# Approximate values from a learned model for materials that may not exist

We ran ML-r²SCAN on amorphous Si0.4Ta0.39Y0.21O1.44N0.43 (remark: a learned potential made the glass) and found that its energy of formation per atom is -2.62 eV per atom.
When amorphous As20Te80 is calculated with ML-r2SCAN+D3 (remark: a learned potential made the glass), the energy of formation per atom is 0.12 eV per atom.